Values estimated by a neural network for possibly hypothetical materials (not first-principles results)

Formula & Space group & System & Theory & Remark & Result \\
\hline
Os(0001)/Sr-terminated cubic perovskite-type SrVO$_3$(001) stack & - & - & ML-r2SCAN+rVV10 & this method failed a lab check & separation work 1.2 J/m^2 \\
a-Al$_{17.5}$Si$_{16.8}$Mg$_3$O$_{62.8}$ & - & - & ML-r2SCAN & a learned potential made the glass & formation energy -3.0 eV atom⁻¹ \\
GeSe monolayer in contact with Ta(111) & - & - & ML-r2SCAN+rVV10 & - & energy per unit area to separate the interface into unrelaxed slabs 5.7 J/m^2 \\
Bi2TeSe2 & R3m & - & ML-r2SCAN+rVV10 & - & compression modulus 33 GPa \\
Ba$_2$AlPaO$_6$ & No. 225 & - & ML-r2SCAN+U & - & CBM effective mass 23 m₀ \\
Ca$_3$GaSb$_3$ & No. 62 & - & ML-r2SCAN+rVV10 & - & effective mass of holes 0.4 m₀ \\
Ca4ZnSe5 & R3m & - & ML-r2SCAN+rVV10 & - & estimated bandgap 2.0 eV \\
CsPrCdS$_3$ & No. 63 & neutral point defect Vac$_\text{S}$, sulfur-rich environment & ML-r2SCAN+rVV10 & - & energy of formation 2.9 eV \\